| Compound | Symmetry | System | Theory | Remark | Result |
|---|---|---|---|---|---|
| Ni$_2$Hf$_3$Si$_4$ | Pnma | (0 1 0) surface plane | ML-DFT-r2SCAN | - | vacuum work function 4.5 eV |
| Ti$_4$ZnGe$_7$ | I-4m2 | - | ML-r2SCAN, quasi-harmonic to first order | - | r²SCAN orientation-averaged coefficient of linear thermal expansion at 300 K 12 ppm/°C |
| BiSnF$_5$ | C2/c | (1 1 -1) surface plane | ML-DFT-r2SCAN | - | VBM depth below vacuum 6.6 eV |
| a-Si$_{0.44}$Sr$_{0.33}$Zr$_{0.13}$La$_{0.1}$O$_{0.793}$N$_{0.551}$ | - | - | ML-r2SCAN+rVV10 | a learned potential made the glass | Young's modulus 89 GPa |
| La3Se4 on AlGaN2(10-10) | - | - | ML-DFT-r2SCAN | - | interfacial energy per unit area (γ$_{int}$) 1.2 J/m2 |
| Ti3Hf2 | Cmmm | - | ML-DFT-r2SCAN | - | E$_f$ 0.1 eV/atom |
| CaBe5GaSi2AgP8 | C2/c | - | ML-r2SCAN+rVV10 | - | shear modulus G 57 GPa |
| NiPdCu$_3$ | Cm | - | ML-DFT-PBEsol | - | shear modulus G 62 GPa |
| amorphous Y81Te19 oxynitride with 36% N | - | - | an ML model of a learned potential | - | mass density (ρ) 5.0 g/cm³ |
| a-(SiO$_2$)$_{0.704}$(Al$_2$O$_3$)$_{0.117}$(SrO)$_{0.179}$ | - | - | an ML model of a learned potential | - | mass density (ρ) 2.7 g/cm³ |
| Co5Ge2 | C2/m | - | ML-DFT-r2SCAN | - | E$_f$ 0.0 eV/atom |
| Na$_2$LiAlFe$_2$Ge$_3$ | I4mm | $\mathrm{V_{Ge}}$ migration, path: the easiest | ML-r2SCAN on a learned potential's paths | - | diffusion barrier 0.9 eV |
| CdSiTeO6 | P42nm | - | ML-DFT-r2SCAN | - | electronic contribution to the dielectric constant from r2SCAN 4.1 |
| Mn$_5$GePo$_3$ | P4/nmm | - | ML-r2SCAN+rVV10 | - | estimated VBM–CBM gap 0.4 eV |
| Ti$_2$PdRuSb$_2$ | I-42d | - | ML-DFT-r2SCAN | - | shear modulus G 55 GPa |
| La$_2$Co | C2/m | - | ML-DFT-r2SCAN | - | bulk modulus B$_0$ 27 GPa |
| a-Sn$_{0.6}$Al$_{0.22}$Y$_{0.18}$O$_{1.265}$N$_{0.357}$ | - | - | ML-r2SCAN with HSE06's shift | a learned potential made the glass; this method failed a lab check | estimated optical band gap E$_g$ from the Tauc plot 2.7 eV |
| Cs$_2$NbTeBr$_5$ | I4mm | (1 0 0) surface plane | an ML model of the study of adsorption in HSE06+D4 (starting from r2SCAN+rVV10's structures) | - | HSE06+D4 adsorption energy of hydrogen 0.1 eV |
| Ca12Fe2Ni3Ge | C2221 | - | ML-DFT-PBEsol | - | electrical resistivity at 300 K 79 μΩ-cm |
| Sc$_3$Zn$_4$In$_7$ | C2/m | - | ML-DFT-r2SCAN | - | estimated VBM–CBM gap 0.0 eV |
| Zr$_2$CoIr$_3$ | R-3m | - | ML-DFT-r2SCAN | - | estimated VBM–CBM gap 0.0 eV |
| Ra$_2$HoTaO$_6$ | Fm-3m | - | ML-DFT-r2SCAN | - | hole mass 2.3 m0 |
| Nb$_3$Rh on aluminum nitride (0001) | - | - | ML-DFT-r2SCAN | - | interfacial energy per unit area (γ$_{int}$) 2.3 J/m2 |
| interface between thallium(0001) and TiO2-terminated barium titanate (001) (cubic perovskite structure) | - | - | ML-r2SCAN+rVV10 | this method failed a lab check | ideal work of separation 0.7 J/m2 |
| a-(SiO$_2$)$_{0.773}$(Li$_2$O)$_{0.153}$(B$_2$O$_3$)$_{0.074}$ | - | - | ML-DFT-r2SCAN | a learned potential made the glass | static relative permittivity ε$_r$ 4.9 |
| lanthanum yttrium oxide (001)/hexagonal silicon nitride (10-10) | - | - | ML-r2SCAN+rVV10 with HSE06 band edges | - | valence-band offset (LaYO$_3$ minus Si$_3$N$_4$) -1.5 eV |
| interface between beryllium(0001) and ditungsten boride (101) (CuAl2 structure) | - | - | ML-r2SCAN+rVV10 | this method failed a lab check | ideal work of separation 4.2 J/m2 |
| a-(In$_2$O$_3$)$_{0.371}$(HfO$_2$)$_{0.387}$(Y$_2$O$_3$)$_{0.194}$(Ga$_2$O$_3$)$_{0.048}$ | - | - | ML-r2SCAN+rVV10 | a learned potential made the glass | formation energy E$_f$ -2.8 eV/atom |
| interface between CuAu(101) and VSi-terminated trivanadium silicide (001) (A15 structure) | - | - | ML-r2SCAN+rVV10 | this method failed a lab check | ideal work of separation 3.4 J/m2 |
| PdSCl$_2$ | Cmmm | - | ML-r2SCAN+rVV10 | - | estimated VBM–CBM gap 0.6 eV |
| a-Ge$_{25}$Te$_{17}$Se$_{58}$ (at.%) | - | - | ML-DFT-HSE06 | a learned potential made the glass | estimated band gap excluding tail states 2.0 eV |
| BaZrS3 | P21/m | - | ML-DFT-r2SCAN | - | bulk modulus B$_0$ 47 GPa |